Machine-learning estimates for possibly hypothetical materials (not first-principles results).

Crystal	Space group	Case	Theory	Remark	Result
Ti-Nb-La-Al-O glass (cation ratio Ti:Nb:La:Al = 43:21:19:17)	-	-	ML-r2SCAN+rVV10	a learned potential made the glass	Young's modulus 105 GPa
Zn-Y-P-O glass (cation ratio Zn:Y:P = 77:12:11)	-	-	ML-r2SCAN+rVV10	a learned potential made the glass	Young's modulus 87 GPa
EuO2	No. 15	hydrogen interstitial defect	ML-HSE	further charges may be stable	(0/1-) thermodynamic transition level above the valence band edge 1.7 eV
IrCrSi2	No. 62	-	ML-r²SCAN	-	shear modulus G 98 GPa
Y3Si5 on AlN(000-1)	-	-	ML-r2SCAN with HSE06 band edges	this method failed a lab check	Schottky barrier Φn 2.0 eV
gold (110)–tungsten diselenide monolayer interface	-	-	ML-r2SCAN+rVV10	-	work of separation without relaxation 0.8 J m-2
amorphous Te57Ta43 oxynitride with 12% N	-	-	ML-r²SCAN	a learned potential made the glass	predicted electronic gap counting tail states 2.4 eV
Ga4RhSr(102) surface	No. 51	-	ML-r²SCAN	-	surface energy γ 1.0 J m-2
HfMg6Ti2Sn3N12	Imm2	-	ML-r²SCAN	-	E_form -1.0 eV per atom
GaAuLa4O	No. 63	-	ML-r²SCAN	-	predicted energy gap 0.0 eV
ThNF (thorium nitride fluoride)	No. 129	nitrogen on the fluorine site	ML-r2SCAN+rVV10 with HSE06 band edges	further charges may be stable	(1+/0) thermodynamic transition level above the valence band edge 0.8 eV
Y8BSe3S4	R-3m	-	ML-r²SCAN	-	shear modulus G 56 GPa
ScInAs2O8	No. 119	-	ML-r2SCAN+rVV10	without LO-TO splitting	highest optical phonon frequency at Γ 917 1/cm
Nb4Ba5O15	No. 164	oxygen vacancy (V(O)) diffusion, ion charge: -2, path: the easiest	ML-r2SCAN on a learned potential's paths	-	migration energy barrier 1.1 eV
Ag3Nb9MnU3Se18O6	No. 82	-	ML-r2SCAN+D4	-	E_form -1.5 eV per atom
Mo3MgSr6O14	No. 15	-	ML-r²SCAN	-	ε∞ 5.6